- Te₅₉S₂₆Si₁₅ glass: ML-r²SCAN+rVV10 (remark: a learned potential made the glass) dens. 4.36 g/cm3
- amorphous Mg51Nb39Si10 oxide: ML-r²SCAN+rVV10 (remark: a learned potential made the glass) dens. 4.00 g/cm3
- amorphous Hf59Zr23Al11Ba7 oxynitride with 28% N: ML-r²SCAN+rVV10 (remark: a learned potential made the glass) dens. 7.82 g/cm3
- Al₀.₆₉Bi₀.₃₁O₀.₉₃N₀.₃₈ glass: ML-r²SCAN+rVV10 (remark: a learned potential made the glass) dens. 5.31 g/cm3
- Si₀.₈₈La₀.₁₂O₀.₇₈N₀.₇₈ glass: ML-r²SCAN+rVV10 (remark: a learned potential made the glass) dens. 3.32 g/cm3
- amorphous Al87La13 oxide: ML-r²SCAN+rVV10 (remark: a learned potential made the glass) dens. 3.72 g/cm3
- Mg₅₄S₃₀Si₁₆ glass: ML-r²SCAN+rVV10 (remark: a learned potential made the glass) dens. 2.30 g/cm3
- Te₆₃Ge₁₉Ga₁₈ glass: ML-r²SCAN+rVV10 (remark: a learned potential made the glass) dens. 5.36 g/cm3
- Bi₂O₃-doped ZrO₂ glass (21.2 mol% Bi₂O₃): ML-r²SCAN+rVV10 (remark: a learned potential made the glass) dens. 6.66 g/cm3
- amorphous Si51Hf49 oxynitride with 20% N: ML-r²SCAN+rVV10 (remark: a learned potential made the glass) dens. 5.99 g/cm3
- ZrO₂/Y₂O₃-doped TiO₂ glass (7.4 mol% ZrO₂ and 5.3 mol% Y₂O₃): ML-r²SCAN+rVV10 (remark: a learned potential made the glass) dens. 4.22 g/cm3
- glassy Al₆₅B₁₈Zr₉Y₈: ML-r2SCAN (remark: a learned potential made the glass) dens. 3.80 g/cm3
- S₈₁Te₁₀Sb₉ glass: ML-r²SCAN+rVV10 (remark: a learned potential made the glass) dens. 2.93 g/cm3
- glassy Ir₅₈W₃₀Pt₁₂: ML-r2SCAN (remark: a learned potential made the glass) dens. 15.91 g/cm3
- amorphous Zn54In30Hf16 oxide: ML-r²SCAN+rVV10 (remark: a learned potential made the glass) dens. 6.82 g/cm3
- Se₈₈Ti₁₂ glass: ML-r²SCAN+rVV10 (remark: a learned potential made the glass) dens. 4.23 g/cm3
- Al₂O₃-HfO₂-TiO₂ glass (35.1 mol% HfO₂ and 29.7 mol% TiO₂, balance Al₂O₃): ML-r²SCAN+rVV10 (remark: a learned potential made the glass) dens. 5.35 g/cm3
- La₂O₃-ZrO₂-Al₂O₃-SrO glass (19 mol% ZrO₂, 8.6 mol% SrO and 6 mol% Al₂O₃, balance La₂O₃): ML-r²SCAN+rVV10 (remark: a learned potential made the glass) dens. 5.92 g/cm3
- glassy Ni₂₉Co₂₆B₂₄Ta₂₁: ML-r2SCAN (remark: a learned potential made the glass) dens. 11.14 g/cm3
- Si₀.₈Y₀.₁₅La₀.₀₅O₁.₇₆N₀.₀₉ glass: ML-r²SCAN+rVV10 (remark: a learned potential made the glass) dens. 3.00 g/cm3
- Se₄₃Ge₄₀Sb₁₇ glass: ML-r²SCAN+rVV10 (remark: a learned potential made the glass) dens. 5.05 g/cm3
- Se₇₁P₁₁Ge₁₀Te₈ glass: ML-r²SCAN+rVV10 (remark: a learned potential made the glass) dens. 4.20 g/cm3
- ZnO-GeO₂-WO₃ glass (21 mol% GeO₂ and 18 mol% WO₃, balance ZnO): ML-r²SCAN+rVV10 (remark: a learned potential made the glass) dens. 5.64 g/cm3
- TiO₂-ZrO₂-SiO₂ glass (34 mol% ZrO₂ and 11 mol% SiO₂, balance TiO₂): ML-r²SCAN+rVV10 (remark: a learned potential made the glass) dens. 4.30 g/cm3
- Ge₀.₅₅Al₀.₃B₀.₁₅O₀.₆₈N₀.₇₃ glass: ML-r²SCAN+rVV10 (remark: a learned potential made the glass) dens. 3.93 g/cm3
- amorphous Ti47Ge30Te17Nb6 oxide: ML-r²SCAN+rVV10 (remark: a learned potential made the glass) dens. 4.26 g/cm3
- amorphous Pb52Ge45Si3 oxide: ML-r²SCAN+rVV10 (remark: a learned potential made the glass) dens. 6.57 g/cm3
- glassy Sr₀.₇₅Y₀.₂₅: ML-r2SCAN (remark: a learned potential made the glass) dens. 3.30 g/cm3
- HfO₂-BaO glass (42 mol% BaO, balance HfO₂): ML-r²SCAN+rVV10 (remark: a learned potential made the glass) dens. 7.29 g/cm3
- amorphous In64Hf36 oxide: ML-r²SCAN+rVV10 (remark: a learned potential made the glass) dens. 7.84 g/cm3
- a-Hf-Y-Si-O-N (cation ratio Hf:Y:Si = 69:20:11, N/(N+O) = 0.2): ML-r²SCAN+rVV10 (remark: a learned potential made the glass) dens. 8.12 g/cm3
- amorphous Sn58Zn19W15In8 oxide: ML-r²SCAN+rVV10 (remark: a learned potential made the glass) dens. 6.56 g/cm3